Estimated by a model fitted to DFT

ML-estimated HSE06 predicts that C on La's site next to interstitial O in hexagonal La2O3 has a binding energy of the complex formed via C_La(+1) + O_i(0) → C_La–O_i(+1) of 0.14 eV.
ML-estimated HSE06 predicts that a complex of an I_Si substitution and interstitial cobalt in diamond cubic Si (Fd-3m) has a neutral complex dissociation energy of 0.82 eV.
surrogate HSE06 gives the 1NN complex of substitutional Mo on the Ga site with substitutional Be on the Ga site in beta-Ga2O3 (C2/m) a binding energy evaluated at the conduction band's bottom of 0.09 eV.
ML-predicted HSE06 gives molybdenum substituting for gallium paired with a H_i interstitial in wurtzite GaN a binding energy (positive if they attract) (Mo_Ga(+1) + H_i(-1) → Mo_Ga–H_i(0)) of 1.46 eV.
surrogate HSE06 predicts that the nearest-neighbour pair of Al at a site normally held by Hf and the Na-on-Zr substitution in HfZrO4 (Pc) (an ordered alloy) has a binding energy of the pair in charge state -1 of 1.2 eV.
ML-HSE06 gives a nearest-neighbor pair of an O interstitial and a Te_Si substitution in 4H-SiC a binding energy of the pair in charge state 0 of 1.9 eV.
ML-HSE06 predicts that the Te_As substitutional defect adjacent to one Hf atom in place of a host B atom in zinc-blende BAs has a complex binding energy for total charge +1 of -0.37 eV.
ML-predicted HSE06 predicts that Si substituting for Ge beside a Cd_Ge substitution in quartz-type GeO2 has a binding energy (attraction positive) for Cd_Ge(-1) + Si_Ge(0) → Cd_Ge–Si_Ge(-1) of 0.38 eV.
ML-predicted HSE06 gives the Ca_Al-Nb_Al complex in w-AlN a reaction energy gain for Ca_Al(0) + Nb_Al(+2) → Ca_Al–Nb_Al(+2) of 0.41 eV.
surrogate HSE06 predicts that the 1NN complex of S at a site normally held by O with Ag substituting for Y in bixbyite Y2O3 has a charge-conserving binding energy for Ag_Y(0) + S_O(+2) → Ag_Y–S_O(+2) of 3.42 eV.
ML-estimated HSE06 predicts that Sn on the Ga sublattice as a nearest neighbour of an interstitial Li atom in zinc-blende GaAs has a binding energy (positive if they attract) (Sn_Ga(+1) + Li_i(+1) → Sn_Ga–Li_i(+2)) of -0.32 eV.
ML-estimated HSE06 predicts that La on Hf's site next to a vacancy of Hf in HfO2 (Pca21) has a complex binding energy for total charge -2 of 0.54 eV.
ML-predicted DFT-HSE06 gives H at an interstitial site paired with vanadium at an interstitial site in theta-Al<sub>2</sub>O<sub>3</sub> (C2/m) a complex binding energy for (H<sub>i</sub>–vanadium<sub>i</sub>)<sup>×</sup> from H<sub>i</sub>′ + vanadium<sub>i</sub><sup>•</sup> (positive = bound) of 1.4 eV.
ML-estimated HSE06 gives W in place of one Ti atom beside N at an O site in rutile TiO2 a reaction energy gain for N_O(-1) + W_Ti(+2) → N_O–W_Ti(+1) of 0.45 eV.
ML-predicted HSE06 gives P on the Te sublattice directly beside interstitial K in zinc-blende CdTe an equilibrium binding energy at mid-gap of 0.49 eV.
ML-predicted hybrid DFT (HSE06) predicts that a complex of a boron-on-beryllium substitution and a vanadium interstitial defect in wurtzite BeO has an E_bind (Fermi level at the valence band maximum, positive if bound) of -1.6 eV.
ML-HSE06 predicts that As in place of one Si atom next to an extra, interstitial Cr atom in beta-Si3N4 has a fixed-charge binding energy for As_Si(+1) + Cr_i(0) → As_Si–Cr_i(+1) of 1.04 eV.
ML-estimated HSE06 predicts that a nearest-neighbor pair of an O vacancy and Li on the Si site in α-quartz SiO2 has a binding energy (positive if they attract) (between neutral defects) of 4.93 eV.
surrogate HSE06 gives C on Zn's site next to La on Zn's site in zincite (ZnO) a neutral binding energy of 0.92 eV.
ML-HSE06 predicts that a complex of nickel replacing a hafnium atom and tin on the silicon site in hafnon, HfSiO4 has a complex binding energy with E_F at mid-gap of 0.44 eV.
ML-HSE06 predicts that one I atom in place of a host P atom with substitutional Na on the Ga site as its nearest neighbour in zinc-blende GaP (F-43m) has a binding energy of the neutral pair of 4.96 eV.
ML-predicted HSE06 predicts that a complex of an Ag_Mg substitution and substitutional Te on the O sublattice in rock-salt MgO has a neutral complex dissociation energy of 0.92 eV.
estimated HSE06 predicts that the first-neighbour pair formed by S occupying one Ge site and an extra O atom between lattice sites in germanium has an association energy for S_Ge(0) + O_i(0) → S_Ge–O_i(0) of 0.62 eV.
estimated HSE06 gives the nearest-neighbour pair of a single Mn atom replacing Al and the C-on-Al substitution in rhombohedral LaAlO3 a binding energy with the Fermi level at the conduction band's bottom of 0.16 eV.